# Surrogate-model predictions for real and hypothetical materials (not first-principles results)

At the ML-HSE06 level, PdNbF6 [P-1] shows a predicted bandgap energy of 2.74 eV.

At the ML-HSE06 level, ZnCo₂SnO₆ [R3] shows a predicted bandgap energy of 3.57 eV.

At the ML-HSE06 level, TaC10N2H10F4 [C2/m] shows a predicted bandgap energy of 1.66 eV.

At the ML-HSE06 level, Ga(SO₄)F [C2/c] shows a predicted bandgap energy of 6.55 eV.